Crystal	Space group	Functional	Result
ScTi$_{5}$AlCuRe$_{11}$	P$\bar{6}$2m	ML-r2SCAN meta-GGA	plasma frequency 2.85 eV
Ca$_{3}$Ga$_{9}$Co$_{4}$Pd$_{8}$	P4/mmm	ML-r2SCAN meta-GGA	plasma frequency 3.02 eV
WRe$_{2}$Cr	P4mm	ML-r2SCAN meta-GGA	plasma frequency 5.09 eV
CrMg3Ga2C2	P3m1	ML-r2SCAN meta-GGA	plasma frequency 4.47 eV
Y$_{3}$Mg$_{2}$Co$_{4}$	C2/m	ML-r2SCAN meta-GGA	plasma frequency 2.12 eV
MnRhPt6	P4/mmm	ML-r2SCAN meta-GGA	plasma frequency 5.30 eV
Hf$_{3}$MgTa$_{2}$Ru$_{5}$	R3m	ML-r2SCAN meta-GGA	plasma frequency 3.22 eV
Li$_{2}$La$_{6}$Ge$_{6}$Ir$_{3}$Pb$_{4}$	C2/m	ML-r2SCAN meta-GGA	plasma frequency 1.99 eV
Ba$_{2}$Zn$_{7}$	R$\bar{3}$m	ML-r2SCAN meta-GGA	plasma frequency 3.57 eV
Ga4Ru2PdSi	R-3m	ML-r2SCAN meta-GGA	plasma frequency 5.28 eV
La$_{4}$Pd$_{9}$Al$_{24}$	P$\bar{1}$	ML-r2SCAN meta-GGA	plasma frequency 2.97 eV
CaLuTi$_{4}$P$_{4}$	P4/mmm	ML-r2SCAN meta-GGA	plasma frequency 2.72 eV
HfMn$_{3}$Rh$_{4}$	Im$\bar{3}$m	ML-r2SCAN meta-GGA	plasma frequency 4.29 eV
La$_{6}$CuAl$_{5}$	Fmm2	ML-r2SCAN meta-GGA	plasma frequency 2.18 eV
ScRhFe$_{4}$	F$\bar{4}$3m	ML-r2SCAN meta-GGA	plasma frequency 3.44 eV
Ga$_{2}$Te$_{3}$	R$\bar{3}$c	ML-r²SCAN+rVV10, from the Fermi surface	mean intraband plasma frequency 1.83 eV